Estimated by a model fitted to DFT

According to ML-predicted r2SCAN+rVV10, tetragonal Zr₃GeO₈(001) covered by fcc Ni(100) (remark: this method failed a lab check: work of separation) has a work of separation of 2 J/m².
According to ML-predicted r2SCAN+rVV10, tetragonal AgYTe₂(100) covered by cubic SrPd₂(111) (remark: this method failed a lab check: work of separation) has a work of separation of 1.3 J/m².
According to ML-predicted r2SCAN+rVV10, tetragonal CaMoO₄(001) covered by orthorhombic SrH₂(100) has a work of separation of 0.9 J/m².
According to ML-predicted r2SCAN+rVV10, trigonal SrZn₂P₂(0001) covered by hexagonal CdS(0001)A has a work of separation of 0.7 J/m².
At the ML-predicted r2SCAN+rVV10 level, P63/mmc Tc(0001) on Fd-3m LaRh2(111) shows a work of separation of 3.2 J/m².
According to ML-predicted r2SCAN+rVV10, cubic InSb(110) covered by hexagonal Nb₂AlC(0001) (remark: this method failed a lab check: work of separation) has a work of separation of 2.5 J/m².
At the ML-predicted r2SCAN+rVV10 level, hexagonal V₂AlC(0001) covered by TaN(101̄1) (P6̄2m) shows a work of separation of 4.5 J/m².
At the ML-predicted r2SCAN+rVV10 level, Fm-3m HoTe(100) on Pa-3 PtAs2(100) (remark: this method failed a lab check: work of separation) shows a work of separation of 1.6 J/m².
At the ML-predicted r2SCAN+rVV10 level, cubic GaSb(110) covered by perovskite Ti₃AlC(100) (remark: this method failed a lab check: work of separation) shows a work of separation of 1.8 J/m².
According to ML-predicted r2SCAN+rVV10, TiO₂(100) (P4₂/mnm) covered by WC-type MoP(101̄0) (remark: this method failed a lab check: work of separation) has a work of separation of 0.7 J/m².
According to ML-predicted r2SCAN+rVV10, P-3m1 PtSe2(0001) on P42/mnm RuO2(110) has a work of separation of 0.5 J/m².
According to ML-predicted r2SCAN+rVV10, cubic PtSn₂(110) covered by tetragonal Ta₃B₂(110) has a work of separation of 3.4 J/m².
At the ML-predicted r2SCAN+rVV10 level, tetragonal Ca₂ZnN₂(001) covered by tetragonal ZrO₂(100) shows a work of separation of 2 J/m².
According to ML-predicted r2SCAN+rVV10, D0a TaNi₃(001) covered by monoclinic TaTe₂(201̄) has a work of separation of 1.6 J/m².
According to ML-predicted r2SCAN+rVV10, rhombohedral ZnSnF₆(011̄2) covered by rhombohedral ZnPdF₆(0001) has a work of separation of 0.2 J/m².
According to ML-predicted r2SCAN+rVV10, hexagonal Hf₅Si₃(0001) covered by tetragonal WSi₂(110) has a work of separation of 3.8 J/m².
At the ML-predicted r2SCAN+rVV10 level, cubic TiW(100) [bcc (100)] covered by monoclinic Ni₅Ge₃(100) shows a work of separation of 5 J/m².
At the ML-predicted r2SCAN+rVV10 level, hexagonal LiO(0001) covered by rhombohedral Ti₈C₅(0001) (remark: this method failed a lab check: work of separation) shows a work of separation of 10.9 J/m².
At the ML-predicted r2SCAN+rVV10 level, Sc(0001)/Ti₂N(111) (anti-rutile structure) (remark: this method has passed no lab check, and failed one on pairs that react) shows a work of separation of 3 J/m².
At the ML-predicted r2SCAN+rVV10 level, cubic Ge(100) covered by tetragonal BaNb₇O₉(001) (remark: this method failed a lab check: work of separation) shows a work of separation of 1.4 J/m².
According to ML-predicted r2SCAN+rVV10, orthorhombic Ag₂SeO₄(011) covered by cubic CsAu(110) has a work of separation of 0.9 J/m².
According to ML-predicted r2SCAN+rVV10, tetragonal K₂PdCl₄(100) covered by hexagonal Tc(0001) (remark: this method failed a lab check: work of separation) has a work of separation of 0.8 J/m².
According to ML-predicted r2SCAN+rVV10, cubic SiGe(110) covered by scheelite-type SrZnF₄(001) has a work of separation of 0.6 J/m².
According to ML-predicted r2SCAN+rVV10, P21212 Pd7Se4(110) on P-3m1 Ta2C(0001) has a work of separation of 4 J/m².
According to ML-predicted r2SCAN+rVV10, P63/mmc Dy(10-10) on R-3m RbLaO2(10-14) (remark: this method failed a lab check: work of separation) has a work of separation of 1 J/m².
At the ML-predicted r2SCAN+rVV10 level, P63/mmc Cd(0001) on F-43m GaAs(111)B (remark: this method failed a lab check: work of separation) shows a work of separation of 1.1 J/m².
At the ML-predicted r2SCAN+rVV10 level, orthorhombic PbBr₂(100) covered by rhombohedral FeBO₃(101̄1) shows a work of separation of 0.6 J/m².
According to ML-predicted r2SCAN+rVV10, rhombohedral RbNdSe₂(101̄4) covered by TiSi₂(010) (Fddd) (remark: this method failed a lab check: work of separation) has a work of separation of 0.8 J/m².
According to ML-predicted r2SCAN+rVV10, delafossite PtCoO₂(0001) covered by rhombohedral MoB₂(101̄4) has a work of separation of 5.2 J/m².
According to ML-predicted r2SCAN+rVV10, hexagonal Al₅C₃N(0001) covered by hexagonal Si₃N₄(112̄0) has a work of separation of 1.1 J/m².
According to ML-predicted r2SCAN+rVV10, tetragonal NiSi₃P₄(100) covered by hexagonal MgB₂(101̄1) (remark: this method failed a lab check: work of separation) has a work of separation of 1.7 J/m².
At the ML-predicted r2SCAN+rVV10 level, P63/mmc Ru(10-10) on I41/amd NbBO4(110) (remark: this method failed a lab check: work of separation) shows a work of separation of 2 J/m².